Li₂CdCl₄(001) surface (Pnma, no. 62) by ML-r2SCAN+rVV10 => ionisation energy 7.80 eV
In(SeO3)(OH) (P-1), (010) surface by ML-r2SCAN meta-GGA => ionisation energy 7.10 eV
HgB₂Se₄(001) surface (Pban, no. 50) by ML-r2SCAN+rVV10 => ionisation energy 5.67 eV
ordered Ge₀.₂₅Si₀.₇₅C(102) surface (I-42m, no. 121) by ML-r2SCAN meta-GGA => ionisation energy 5.53 eV
Hf2SnO6 (P42/mnm), (301) surface by ML-r2SCAN+rVV10 => ionisation energy 7.36 eV
Sc₂MnRh₂O₈(101) surface (C2/m, no. 12) by ML-r2SCAN meta-GGA => ionisation energy 5.28 eV
RaAg₂O₂(100) surface (I4₁/amd, no. 141) by ML-r2SCAN meta-GGA => ionisation energy 3.92 eV
V₂GaRhSe₆(01-2) surface (P-1, no. 2) by ML-r2SCAN meta-GGA => ionisation energy 5.30 eV
Sr₈Hf₃Ta₄O₂₄(130) surface (Cmc2₁, no. 36) by ML-r2SCAN meta-GGA => ionisation energy 4.76 eV
CaYAgSeS₂(001) surface (P2₁/m, no. 11) by ML-r2SCAN meta-GGA => ionisation energy 5.47 eV
NaBi₂Cl₇(11-2) surface (P-1, no. 2) by ML-r2SCAN+rVV10 => ionisation energy 7.68 eV
Ca₂OF₂(100) surface (P2₁/c, no. 14) by ML-r2SCAN meta-GGA => ionisation energy 5.11 eV